## K3MgBr5 (I4/mcm)
ML-r2SCAN+rVV10 results
incompressibility: 16.4 GPa